Formula	Symmetry	Theory	Surface energy per unit area [J m⁻²]
orthorhombic Rb2AgCrS4(111) surface	Fddd	ML-r2SCAN+rVV10	0.3